Estimates, from a fitted model

For each compound: ML-estimated bandgap [electron volts]; ML-estimated temperature of fusion [K]; ML-estimated average atomic volume [Å³ per atom]
CuH6Pb3.96Ba0.04S2O14, 3.02, 840, 12.25
barium praseodymium gold telluride BaPrAuTe3, 1.29, 1400, 32.3
Ba2LaO2S2Sb, 2.05, 1600, 25.0
NbPd3S2Te2, 1.12, 1100, 22.8
Al2EuSe4, 2.78, 1500, 26.2
BiDy3Fe2Ir3O15, 0.70, 1600, 12.24
AlAs0.95P0.05, 2.16, 1900, 22.6
Ga1.92Sn0.08O3, 4.94, 1900, 10.63
sodium gallium sulfide NaGa5S8 (space group C2/m, no. 12), 3.32, 1200, 21.8
PbBi6Te9.5S0.5, 0.21, 840, 33.2
Ag2H4Hg4O4S, 2.13, 630, 15.38
Rb0.01Cs0.99TbMgTe3, 2.06, 1400, 37.0
Li2Cd2.75Zn0.25S4O12, 4.92, 910, 13.89
LaV2BiS8, 1.04, 1200, 22.4
Cs2AgBi0.67Sb0.33Br6, 2.14, 810, 36.1
Cd0.6Mg0.15In2.1Ag0.2Se4, 1.42, 1200, 27.9